Estimates for ideal, clean interfaces

Task: estimate the surrogate r²SCAN+rVV10 result for a cubic NdSe(100)/orthorhombic Ag3PS4(100) stack (remark: this method failed a lab check: work of separation).
Answer: work per unit area to separate the interface into two free surfaces 1.2 J/m^2

Q: What does surrogate r²SCAN+rVV10 give for Pmmn TaNi3(100) on P63/mmc Zr(0001)?
A: The work per unit area to separate the interface into two free surfaces is 4.4 J/m^2.

Q: What does surrogate r²SCAN+rVV10 give for a hexagonal SrPd5(10-10)/L12 CuAu3(110) stack?
A: The work per unit area to separate the interface into two free surfaces is 3 J/m^2.

Task: estimate the surrogate r²SCAN+rVV10 result for Pb(001) bonded to Hf-terminated orthorhombic perovskite-type SrHfO3(010) (remark: this method failed a lab check: a work of adhesion's change between two substrates).
Answer: reversible work per unit area to separate the interface into two free surfaces 0.6 J/m^2

Q: What does surrogate r²SCAN+rVV10 give for a hexagonal Ti(0001)/orthorhombic Cu3Ge(100) stack?
A: The work per unit area to separate the interface into two free surfaces is 3.8 J/m^2.

Task: estimate the surrogate r²SCAN+rVV10 result for a monoclinic Pd7Se2(001)/rock-salt LiF(100) stack (remark: this method failed a lab check: work of separation).
Answer: work per unit area to separate the interface into two free surfaces 0.4 J/m^2

Task: estimate the surrogate r²SCAN+rVV10 result for Ni(111) bonded to Zr-terminated 211 MAX-type Zr2SnC(0001) (remark: this method has passed no lab check, and failed one on pairs that react).
Answer: reversible work per unit area to separate the interface into two free surfaces 4.8 J/m^2

Task: estimate the surrogate r²SCAN+rVV10 result for Pm-3m SrTl(100) on F-43m InP(100) (remark: this method failed a lab check: work of separation).
Answer: work per unit area to separate the interface into two free surfaces 2.2 J/m^2